Estimates for ideal, clean interfaces

{"formula": "lithium(111) (Im-3m) on FeAl3Si2(110) (Pbcn)", "xc": "ML-predicted r²SCAN+rVV10", "interface separation energy [J m-2]": 1.83}
{"formula": "P41212 SiO2(100) on Pnma SrGd2O4(001)", "xc": "ML-predicted r²SCAN+rVV10", "interface separation energy [J m-2]": 2.53}
{"formula": "tantalum nitride (10-10) (P-6m2) on KHoS2(10-11) (R-3m)", "xc": "ML-predicted r²SCAN+rVV10", "remark": "this method failed a lab check: work of separation", "interface separation energy [J m-2]": 0.44}
{"formula": "tantalum hemicarbide (01−11)–strontium(001) interface", "xc": "ML-predicted r²SCAN+rVV10", "remark": "this method has passed no lab check, and failed one on pairs that react", "work of interfacial separation per unit area [J m-2]": 1.64}
{"formula": "scandium monotelluride (10-10) (P63/mmc) on magnesium diboride (10-11) (P6/mmm)", "xc": "ML-predicted r²SCAN+rVV10", "interface separation energy [J m-2]": 1.02}
{"formula": "Cmcm VB(010) on P6/mmm LaGa2(10-12)", "xc": "ML-predicted r²SCAN+rVV10", "interface separation energy [J m-2]": 3.23}
{"formula": "chromium dioxide (100) (P42/mnm) on Pd2B(101) (Pnnm)", "xc": "ML-predicted r²SCAN+rVV10", "interface separation energy [J m-2]": 1.45}
{"formula": "LiPb(11-20) (R-3m) on calcium chromate (101) (I41/amd)", "xc": "ML-predicted r²SCAN+rVV10", "remark": "this method failed a lab check: work of separation", "interface separation energy [J m-2]": 0.86}
{"formula": "Co2MnSi(111) (Fm-3m) on thallium(III) fluoride (101) (Pnma)", "xc": "ML-predicted r²SCAN+rVV10", "remark": "this method failed a lab check: work of separation", "interface separation energy [J m-2]": 3.9}
{"formula": "corundum-structured indium oxide (11−20)–nickel(111) interface", "xc": "ML-predicted r²SCAN+rVV10", "remark": "this method failed a lab check: a work of adhesion's change between two substrates", "work of interfacial separation per unit area [J m-2]": 1.8}
{"formula": "Zr5Al3C(10-10) (P63/mcm) on dicobalt silicide (101) (Pnma)", "xc": "ML-predicted r²SCAN+rVV10", "interface separation energy [J m-2]": 4.26}
{"formula": "dititanium nitride (101)–beryllium(0001) interface", "xc": "ML-predicted r²SCAN+rVV10", "remark": "this method has passed no lab check, and failed one on pairs that react", "work of interfacial separation per unit area [J m-2]": 3.19}